Surrogate-model predictions

[surrogate r2SCAN+rVV10] Fm3̄m cesium tellurium chloride (111) covered by Fm3̄m ceria(111): interfacial work of separation = 0.35 J m⁻²
[surrogate r2SCAN+rVV10] Pnma Ru4Si3(001) on R-3c CaCO3(10-11) (remark: this method failed a lab check: work of separation): interfacial work of separation = 0.77 J m⁻²
[surrogate r2SCAN+rVV10] I4/mmm NbGa₃(001) covered by P4/nmm zirconium silicon selenide (001): interfacial work of separation = 1.53 J m⁻²
[surrogate r2SCAN+rVV10] molybdenum monocarbide (101̄1) with an iron(110) overlayer (remark: this method has passed no lab check, and failed one on pairs that react): interfacial work of separation = 4.35 J m⁻²
[surrogate r2SCAN+rVV10] Pnma TlAgTe(100) covered by Pnma distrontium silicide (001): interfacial work of separation = 1.38 J m⁻²
[surrogate r2SCAN+rVV10] Fm3̄m titanium nitride (100) covered by P4₂/mnm V₈N(100): interfacial work of separation = 3.49 J m⁻²
[surrogate r2SCAN+rVV10] Rh(001) on KCl(110) (rock salt structure) (remark: this method failed a lab check: a work of adhesion's change between two substrates): interfacial work of separation = 0.7 J m⁻²
[surrogate r2SCAN+rVV10] P6₃/mmc carbon(0001) covered by C2/m niobium ditelluride (201̄): interfacial work of separation = 0.33 J m⁻²
[surrogate r2SCAN+rVV10] F-43m GaP(110) on R-3m Sb2Te3(0001): interfacial work of separation = 0.28 J m⁻²
[surrogate r2SCAN+rVV10] Fd-3m LaNi2(100) on Fd-3m Bi2Ru2O7(111): interfacial work of separation = 3.54 J m⁻²
[surrogate r2SCAN+rVV10] P4/nmm bismuth oxyfluoride (001) covered by Im3̄m tungsten(111) (remark: this method failed a lab check: work of separation): interfacial work of separation = 1.33 J m⁻²
[surrogate r2SCAN+rVV10] Pm-3m Sr3SnO(110) on P42/m PdS(101) (remark: this method failed a lab check: work of separation): interfacial work of separation = 2.08 J m⁻²
[surrogate r2SCAN+rVV10] P6/mmm TaB2(0001) on R-3m CdCl2(0001) (remark: this method failed a lab check: work of separation): interfacial work of separation = 0.62 J m⁻²
[surrogate r2SCAN+rVV10] Fm3̄m yttrium monoselenide (100) covered by Fm3̄m Co₂MnAl(110): interfacial work of separation = 1.86 J m⁻²
[surrogate r2SCAN+rVV10] P3̄1m InSiTe₃(0001) covered by Cmce LaOS(110): interfacial work of separation = 0.49 J m⁻²
[surrogate r2SCAN+rVV10] Pm3̄m SrHg(111) covered by Pnma titanium monosilicide (001): interfacial work of separation = 1.61 J m⁻²
[surrogate r2SCAN+rVV10] Fm3̄m iridium(110) covered by C2/m niobium diantimonide (101̄): interfacial work of separation = 3.4 J m⁻²
[surrogate r2SCAN+rVV10] Pmmn chromium sulfide bromide (001) covered by P6₃/mmc ruthenium(101̄1) (remark: this method failed a lab check: work of separation): interfacial work of separation = 0.62 J m⁻²
[surrogate r2SCAN+rVV10] I4/mmm tin(IV) fluoride (001) covered by I4/m Ta₄N₅(100) (remark: this method failed a lab check: work of separation): interfacial work of separation = 2.45 J m⁻²
[surrogate r2SCAN+rVV10] P4/nmm thorium oxytelluride (001) covered by Im3̄m iron(111) (remark: this method failed a lab check: work of separation): interfacial work of separation = 1.14 J m⁻²
[surrogate r2SCAN+rVV10] Pm-3m FeNi3(100) on Fd-3m YIr2(110): interfacial work of separation = 4 J m⁻²
[surrogate r2SCAN+rVV10] Pnnm ruthenium diphosphide (001) covered by P2₁/c SrBiO₃(011): interfacial work of separation = 1.52 J m⁻²
[surrogate r2SCAN+rVV10] P3₁21 aluminum phosphate (101̄0) covered by Pm3̄m TmAu(110) (remark: this method failed a lab check: work of separation): interfacial work of separation = 1.68 J m⁻²
[surrogate r2SCAN+rVV10] R3̄m cesium dichloroiodide (101̄1) covered by P6/mmm NbAu₂(101̄1) (remark: this method failed a lab check: work of separation): interfacial work of separation = 1.78 J m⁻²
[surrogate r2SCAN+rVV10] P63/mmc Be(10-11) on Im-3m Nb(111): interfacial work of separation = 3.96 J m⁻²
[surrogate r2SCAN+rVV10] nickel monosilicide (210) with a beryllium(0001) overlayer (remark: this method has passed no lab check, and failed one on pairs that react): interfacial work of separation = 2.98 J m⁻²
[surrogate r2SCAN+rVV10] R3̄c gallium oxide (101̄1) covered by Cmcm CaTi₂O₄(001) (remark: this method failed a lab check: work of separation): interfacial work of separation = 2.24 J m⁻²
[surrogate r2SCAN+rVV10] P-3m1 BaMg2P2(10-11) on P21/c HfO2(10-1): interfacial work of separation = 1.21 J m⁻²
[surrogate r2SCAN+rVV10] Pnma germanium monosulfide (100) covered by R3̄m barium hexafluoronickelate(IV) (101̄0): interfacial work of separation = 0.45 J m⁻²
[surrogate r2SCAN+rVV10] P6₃/mmc tungsten disulfide (0001) covered by F4̄3m aluminum antimonide (111)B: interfacial work of separation = 0.32 J m⁻²
[surrogate r2SCAN+rVV10] Pm3̄m SrTl(111) covered by Fm3̄m niobium nitride (100): interfacial work of separation = 1.21 J m⁻²
[surrogate r2SCAN+rVV10] Fm3̄m sodium oxide (110) covered by P6₃/mmc cobalt(0001) (remark: this method failed a lab check: work of separation): interfacial work of separation = 1.2 J m⁻²